ML estimates for possibly hypothetical materials (not simulated directly).

the GaSb/GaAsSb (Sb content 18.75%) interface grown on AlAs0.3125P0.6875(110) was studied in ML-HSE06 with spin–orbit coupling (remark: this method failed a lab check), where its electron barrier from the first layer into the second equals 0.22 eV.